- Sr6Te3Se2S (space group C2/m): ML-r2SCAN and r2SCAN+rVV10 electronic permittivity 5.05
- Cs3GeTe3 (space group C2/c): ML-DFT-r2SCAN electronic permittivity by r2SCAN 4.97
- calcium orthosilicate (space group I-42m): ML-DFT-r2SCAN electronic permittivity by r2SCAN 2.67
- HfSi2O6 (space group C2/c): ML-DFT-r2SCAN electronic permittivity 2.92
- barium mercury oxide BaHgO2 (space group P21): ML-DFT-r2SCAN electronic permittivity by r2SCAN 4.12
- B3ZnCl6 (space group P21/c): ML-DFT-HSE06 electronic permittivity 2.80
- calcium strontium uranium oxide Ca2SrUO6 (space group R-3): ML-DFT-r2SCAN electronic permittivity by r2SCAN 3.67
- barium titanium oxide BaTi6O11 (space group Cmc21): ML-r2SCAN+U and HSE06 electronic permittivity 5.99
- zirconium tungstomolybdate (space group P3m1): ML-DFT-HSE06 electronic permittivity 3.46
- Cr2Al2Sb2O9 (space group P2/m): ML-DFT-r2SCAN electronic permittivity 4.48
- MgAlGaGeO6 (space group P2/c): ML-DFT-HSE06 electronic permittivity 3.22
- In2IF·H2O (space group P21): ML-r2SCAN and r2SCAN+rVV10 electronic permittivity 5.24
- strontium copper arsenide SrCuAs (space group P63/mmc): ML-HSE06, on the structure from r2SCAN+rVV10 electronic permittivity in HSE06 10.6
- Sr2SbAuO6 (space group C2/m): ML-DFT-r2SCAN electronic permittivity 4.41
- barium lanthanum platinum sulfide BaLa2PtS5 (space group P4/mbm): ML-DFT-r2SCAN electronic permittivity 7.28
- lithium metagallate (space group R-3m): ML-DFT-r2SCAN electronic permittivity by r2SCAN 3.44
- scandium silver sulfide ScAg3S3 (space group R-3): ML-DFT-r2SCAN electronic permittivity 8.5
- rubidium potassium tin oxide Rb4K2Sn2O5 (space group C2/m): ML-DFT-HSE06 electronic permittivity 3.27
- Rb2PdI2Br4 (space group I4/mmm): ML-DFT-HSE06 electronic permittivity 7.33
- UO2(HSO4)2 (space group P21/c): ML-DFT-r2SCAN electronic permittivity by r2SCAN 2.75
- Zr2TeS3 (space group F222): ML-DFT-r2SCAN electronic permittivity 10.3
- Sr3(BO3)P (space group P63/mmc): ML-DFT-HSE06 electronic permittivity 4.23
- Rb3AgPb4 intermetallic (space group Pmmn): ML-DFT-HSE06 electronic permittivity 10.7
- lanthanum iron chromium oxide La2FeCrO6 (space group P21/c): ML-HSE06, on the structure from r2SCAN+U electronic permittivity in HSE06 5.14
- spinel CuIn5S8: ML-DFT-r2SCAN electronic permittivity by r2SCAN 7.65
- BaCaMnGaO5 (space group C2): ML-DFT-HSE06 electronic permittivity 3.95
- NaVO2F2 (space group P21/c): ML-DFT-r2SCAN electronic permittivity 3.16
- CaYAgSe2S (space group Cmcm): ML-DFT-HSE06 electronic permittivity 6.55
- CaHf2MgSn2O9 (space group P-1): ML-DFT-r2SCAN electronic permittivity 4.39
- TiCO4 (space group P3121): ML-DFT-r2SCAN electronic permittivity by r2SCAN 2.98
- Cs3Sc2H9 (space group R-3c): ML-DFT-HSE06 electronic permittivity 3.10
- LuY2O2Se2Br (space group I4mm): ML-DFT-HSE06 electronic permittivity 5.36